Rough figures, taken from calculations and perturbed at random.

In the case of a defect pair of Si-site Mg and a vacancy on the N sublattice in β-Si3N4, the binding energy for neutral defects (positive if bound) from approximate DFT-HSE06 is about 4.79 eV.
Approximate DFT-HSE06 | F on N's site next to Sn on Ga's site in wurtzite GaN (P63mc) | binding energy for neutral defects (positive if bound) | 1.34 eV
Evaluating the trap level Et − Ev (0/-) for N on O's site next to interstitial F in InGaZnO4 (P2/m, an ordered alloy) (remark: N_O–F_i(0) can rearrange into a lower defect; the host may rearrange around N_O–F_i(0); N_O–F_i can rearrange into a lower defect) with approximate DFT-r2SCAN gives 1.3 eV.
The approximate DFT-r2SCAN functional places the lowest energy found relative to the nearest-neighbour configuration for defects 4.41 Å apart in charge state +2 for F on O's site next to F on O's site in rutile GeO2 (P42/mnm) at -0.1 eV.
The approximate DFT-r2SCAN number for the E(Si site, 1st atomic layer of Si0.75Ge0.25) − E(main interface site) of tin occupying germanium or silicon sites at the interface of silicon grown on (001)-oriented Si0.75Ge0.25 (sheet concentration of 1.66×10¹⁴ atoms/cm²) (remark: the alloy is an ordered stand-in) is -0.04 eV.
The short answer is that the approximate DFT-r2SCAN migration barrier ΔEm in all three dimensions (upper limit) for S migration by the interstitial mechanism in BeO (P63mc, wurtzite, charge +2) is about 1.22 eV.
We consider diffusion of the Ti(Nb)-V(Nb) complex in Nb (Im-3m, bcc), for which the approximate DFT-r2SCAN vacancy formation energy is 3.1 eV.
